Rough figures, taken from calculations and perturbed at random

- Al2O3 (R-3c), interstitially diffusing Pt with charge 0, corundum: approximate r2SCAN (remark: r2SCAN's barrier changed by +0.32 eV from the smaller supercell to the larger, so it may not be converged in the cell's size) hopping barrier for long-range diffusion (in all three dimensions) 1.1 eV
- LaAlO3 (R-3c), Ti migration by the interstitial mechanism, rhombohedral, charge +4: approximate HSE06 (remark: In r2SCAN a form with the displaced host atom further from the guest, or the host further rearranged, lies up to 0.3 eV below the lowest compact form) rate-limiting migration barrier (in all three dimensions) 2.52 eV